ML-r2SCAN predicts that Zn0.77W0.17Ge0.06O1.4 glass (remark: a learned potential made the glass) has a zero-frequency dielectric constant of 13.4.

ML-r2SCAN predicts that Th3TlCr6C2 (Pm-3m, No. 221) has an E_f of 0.00 eV/atom.

ML-r2SCAN predicts that Na/Li site exchange in NaLi2YAs2 (P-3m1, No. 164) (charge: 0) has an antisite pair formation energy (nearby sites) of 0.76 eV.

ML-r2SCAN gives largely disordered Ca on amorphous Al2O3 with 2 O/nm² between them (remark: a learned potential made the glass; this method failed a lab check) a Φm,eff of 3.13 eV.

ML-r²SCAN with HSE06 band edges gives a RhO2/GaAs(001) stack (remark: this method failed a lab check) an n-type barrier height of 1.10 eV.

ML-r2SCAN predicts that SrBe2BN3 (P4/mmm, No. 123) has a mh* of 1.01 mₑ.

ML-r²SCAN+rVV10 predicts that SnS2(0001) deposited on Ba3TiS5(001) (remark: this method failed a lab check) has a W_sep of 0.44 J m⁻².

ML-HSE06 gives yttrium oxytungstate (P212121, No. 19) an electronic dielectric constant of 4.05.

ML-r2SCAN predicts that Ca2TlReO6 (P21/c, No. 14) has a mh* of 2.01 mₑ.

ML-PBEsol gives the (0001) surface of BaTh2N3 (P-3m1) a surface energy of 0.77 J m⁻².

ML-r²SCAN with HSE06 band edges predicts that N vacancy in Mg3WN4 (Pmn21) (remark: further charges may be stable) has a donor level (+/0) above Ev of 3.24 eV.

ML-r2SCAN predicts that Lu15Hf2Tc4O36 (C2/m, No. 12) has a conduction-band effective mass of 10.0 mₑ.

ML-r²SCAN+rVV10 with HSE06 band edges gives Ca4P2O(001)/AgInTe2(001) a valence band offset ΔEv (positive if lower in AgInTe2) of -0.22 eV.

ML-r²SCAN+rVV10 gives BaSr2O (Fd-3m, No. 227) a predicted band gap Eg of 0.00 eV.

ML-r2SCAN gives La/Sb site exchange in SrLaSb (P63mc, No. 186) (charge: 0) an antisite pair formation energy (nearby sites) of 2.79 eV.

ML-r2SCAN gives the Ti3AlB4N2(10-16) surface (P63/mmc, No. 194) a surface energy of 2.60 J m⁻².

ML-r²SCAN+rVV10 predicts that the CsKTe2H6(100) surface (P-1, No. 2) has a surface energy of 0.18 J m⁻².

ML-r²SCAN+rVV10 predicts that NaY2TiO5Cl (P4/nmm) (remark: without LO-TO splitting) has a highest Γ-point phonon frequency of 837 1/cm.

ML-r2SCAN predicts that magnesium orthosilicate (Cmc21, No. 36) has an electronic part of the relative permittivity at the r²SCAN level of 3.07.

ML-r2SCAN gives a Mo3Ca/a-ZrO2 gate stack (remark: a learned potential made the glass; this method failed a lab check) a Φm,eff of 3.55 eV.

ML-r2SCAN predicts that Ge0.71Al0.29O1.86 glass (remark: a learned potential made the glass) has a predicted band gap Eg including band-tail states of 3.62 eV.

ML-HSE06 predicts that Ca2ZnAsN (P4/mmm, No. 123) has an E_f of -0.85 eV/atom.

ML-r²SCAN with HSE06's shift gives Zr0.69Ta0.21Sr0.1O2 glass (remark: a learned potential made the glass; this method failed a lab check) a predicted Tauc gap of 4.99 eV.

ML-r²SCAN+U predicts that Hf2MgMnCuO7 (R3, No. 146) has a bulk elastic modulus of 160 GPa.

ML-r2SCAN gives AgHfO(PO4) (C2/c, No. 15) (at 300 K) a κ_lat without phonon-isotope scattering of 1.55 W/m-K.

ML-r2SCAN gives silicon yttrium tantalum oxynitride glass (Y/(Si+Y+Ta) = 0.3, Ta/(Si+Y+Ta) = 0.23, N/(N+O) = 0.23) (remark: a learned potential made the glass) a ΔEf of -2.71 eV/atom.

ML-HSE06 gives the FePtInO5(11-3) surface (P-1, No. 2) (from the bulk band edges) an IP of 7.10 eV.

ML-r2SCAN predicts that a crystalline ScSi/a-Al2O3 gate stack (remark: a learned potential made the glass; this method failed a lab check) has a Φm,eff of 3.59 eV.

ML-r²SCAN+rVV10 gives K6H3Se4S3I7 (Pnma, No. 62) a predicted band gap Eg of 2.13 eV.

ML-r2SCAN predicts that GdBi2AuO6 (P2/m) has a conduction-band effective mass of 0.88 mₑ.

ML-r²SCAN+D3 predicts that amorphous Ge25Sb13Se59Te3 (remark: a learned potential made the glass) has a ΔEf of -0.18 eV/atom.

ML-r²SCAN+rVV10 predicts that silicon aluminum oxynitride glass (Al/(Si+Al) = 0.18, N/(N+O) = 0.22) (remark: a learned potential made the glass) has an energy of formation of -2.50 eV/atom.